ML estimates for possibly hypothetical materials.

With ML-DFT (r2SCAN), we obtain for orthorhombic ordered AgSn₀.₅Ge₀.₅S₂ in Ama2, #40 a static ε_r of 19.5.
With ML-DFT (r2SCAN), we obtain for the a-SiO₂/a-HfO₂ heterostructure with a ternary oxide interlayer of 50 cation% P and 50 cation% U (remark: a learned potential made the glass; this method failed a lab check; the HfO2 is largely crystalline) a ΔVt of -0.452 V.
With ML-r2SCAN+rVV10, we obtain for the (11-20) surface of KTa3Sb3 in P63/m a work function φ of 3.89 eV.
With ML-r2SCAN with HSE06 band edges, we obtain for antisite S on the Co sublattice (SCo) in rhombohedral aluminum cobalt sulfide (AlCoS₃) in R3̄c, #167 (remark: further charges may be stable) an ε(0/+) − E_v of 0.97 eV.
With ML-hybrid DFT (HSE06), we obtain for monoclinic KYAs₄Se₁₂(110) surface in C2/c, #15 (from the bulk band edges) an IP of 5.89 eV.
Calculations on the (112) surface of Co2OsSi4 in I41/a with ML-DFT (r2SCAN) yield a γ_surf of 1.98 J/m².
With ML-DD-RSH-CAM, we obtain for interstitial H in CuBO2 in I-42d (remark: further charges may be stable) an ε(−/0) − E_v of 3.59 eV.
Calculations on the (100) surface of monoclinic ytterbium niobium oxide (YbNbO₄) in P2/c, #13 (from the bulk band edges) with ML-DFT (r2SCAN) yield an IP of 7.16 eV.
With ML-hybrid DFT (HSE06), we obtain for orthorhombic Zn₂SbN₃ in Cmc2₁, #36 a static ε_r of 11.2.
Calculations on the (211) surface of orthorhombic HfIn₇Pt₂₁W₂ intermetallic in Ibam, #72 with an ML model of the study of adsorption in HSE06 (starting from r2SCAN's structures) yield a DFT-HSE06 adsorption energy of atomic hydrogen of -0.82 eV.
With ML-DFT (r2SCAN), we obtain for a dilute Sc impurity in cubic Mn in P4₁32, #213 a heat of solution ΔH_sol from the pure element of 0.10 eV.
With ML-DFT (r2SCAN), we obtain for rhombohedral titanium tantalum selenide (Ti₁₅TaSe₃₂) in R3̄m, #166 a bulk modulus B_0 of 34.9 GPa.
With ML-r2SCAN with HSE06 band edges, we obtain for a missing Np atom (VNp) in triclinic Np₂AgAs₄S₁₃ in P1̄, #2 (remark: further charges may be stable) an ε(−/0) − E_v of 0.77 eV.
With ML-RPBE, we obtain for the (101) surface of tetragonal Ti₈W₇ intermetallic in P4₂/mnm, #136 an energy of hydrogen adsorption with the revised Perdew–Burke–Ernzerhof (RPBE) functional of -0.92 eV.
Calculations on Ba2TeCl2 in I4/mmm with ML-r2SCAN+rVV10 yield an electron band mass of 0.63 m₀.
Calculations on trigonal scandium silver silicide (Sc₃Ag₇Si₄) in P3̄1m, #162 with ML-DFT (r2SCAN) yield a formation energy of -0.27 eV atom⁻¹.
Calculations on monoclinic BiBr₂Cl in C2/m, #12 with ML-hybrid DFT (HSE06) yield a predicted band-gap energy of 3.60 eV.
With ML-DFT (r2SCAN), we obtain for a crystalline Al₃Mo/amorphous Al₂O₃ gate stack, interfacial oxygen 4.5 nm⁻² (remark: a learned potential made the glass; this method failed a lab check) an effective work function (EWF) of 3.69 eV.
With ML-DFT (r2SCAN), we obtain for Hf3Ni on amorphous HfO2 with 7 O/nm² between them (remark: a learned potential made the glass; this method failed a lab check) an effective work function (EWF) of 3.50 eV.
Calculations on tetragonal silver palladium chromium fluoride (AgPdCrF₆) in P4₂nm, #102 with ML-DFT (r2SCAN) yield a formation energy of -2.05 eV atom⁻¹.
Calculations on orthorhombic cesium hafnium sulfide (Cs₂HfS₃) in Cmcm, #63 with ML-r2SCAN+rVV10 yield an electron band mass of 0.72 m₀.
Calculations on amorphous AlOxNy (N/(N+O) = 0.2) with ML-r2SCAN with HSE06's shift (remark: a learned potential made the glass; this method failed a lab check) yield a predicted E_Tauc of 4.75 eV.
Calculations on amorphous Hf₀.₄₇Zr₀.₂₇Al₀.₂₆O₁.₈₇ with ML-r2SCAN+rVV10 (remark: a learned potential made the glass) yield a density ρ of 7.07 g/cm³.
Calculations on Hg in Au at 450 K with ML-DFT (r2SCAN) yield a grain boundary segregation free energy of -0.27 eV.
With an ML model of the study of adsorption in HSE06 (starting from r2SCAN's structures), we obtain for monoclinic Ag₅Br₅F₂(201) surface in C2/m, #12 a DFT-HSE06 adsorption energy of atomic oxygen of 3.11 eV.
Calculations on monoclinic Sc₂Pd₂Ga₃ intermetallic in C2/m, #12 with ML-DFT (PBEsol) yield a resistivity ρ at 300 K of 31.1 μΩ cm.
Calculations on OsO₂ on top of Ge(100) with ML-r2SCAN with HSE06 band edges (remark: this method failed a lab check) yield a φ_Bn of 0.47 eV.
With ML-DFT (r2SCAN), we obtain for the (121) surface of orthorhombic cobalt zinc boride (Co₄ZnB₄) in Immm, #71 an E_ads of CO (r2SCAN) of -1.72 eV.
With ML-r2SCAN+rVV10, we obtain for rhombohedral potassium gallium bromide (KGaBr₄) in R3c, #161 an effective mass (holes) of 4.5 m₀.
With ML-r2SCAN with HSE06's shift, we obtain for amorphous Te₀.₆As₀.₃Se₀.₁ (remark: a learned potential made the glass; this method failed a lab check) a predicted E_Tauc of 0.70 eV.
With ML-DFT (r2SCAN), we obtain for Cu and Si on each other's sites in Cu5Si3 in I4/mcm (charge: 0) a site-exchange energy for two neighboring atoms of 0.51 eV.
With ML-hybrid DFT (HSE06), we obtain for the (100) surface of tetragonal barium niobium oxide (BaNb₄O₉) in P4/n, #85 (from the bulk band edges) an IP of 5.24 eV.